Surrogate-model predictions

compound  method  remark  work of separation [J/m²]
Pm-3n Mo3Ge(100) on Fm-3m NbC(100)  ML-predicted r²SCAN+rVV10  -  2.9
rhombohedral Sb(0001) deposited on hexagonal WB2(0001)  ML-predicted r²SCAN+rVV10  -  2.3
cubic YPo(100) deposited on cubic LaMg3(111)  ML-predicted r²SCAN+rVV10  -  0.9
I4/mmm MoSi2(001) on I-42d MgGeP2(110)  ML-predicted r²SCAN+rVV10  this method failed a lab check: work of separation  1.6